Estimated by a model fitted to DFT

Pnnm CuSe2(101) on I-4 ZnGa2Te4(100) was studied in ML-r2SCAN+rVV10 (remark: this method failed a lab check: work of separation), where its W_sep equals 0.26 J m⁻². P63/mmc LiO(10-12) on P4/nmm PbClF(001) was studied in ML-r2SCAN+rVV10, where its W_sep equals 0.76 J m⁻². a film of La(001) on Si-terminated A15-structured V3Si(111) was studied in ML-r2SCAN+rVV10 (remark: this method has passed no lab check, and failed one on pairs that react), where its W_sep equals 2.79 J m⁻². NaCl(100) [Fm-3m] covered by NiAl(110) [Pm-3m] was studied in ML-r2SCAN+rVV10 (remark: this method failed a lab check: work of separation), where its W_sep equals 0.29 J m⁻². Within ML-r2SCAN+rVV10, I41/amd Sn(110) on I4/mmm In(101) is found to have a W_sep of 1 J m⁻². Within ML-r2SCAN+rVV10, ZrRh3(110) [Pm-3m] covered by YSi2(10-10) [P6/mmm] is found to have a W_sep of 4.52 J m⁻². I4/mcm W5Si3(100) on Im-3m Ta(110) was studied in ML-r2SCAN+rVV10, where its W_sep equals 3.68 J m⁻². Within ML-r2SCAN+rVV10, CdF2(110) [Fm-3m] covered by Sb2Te3(0001) [R-3m] is found to have a W_sep of 0.39 J m⁻².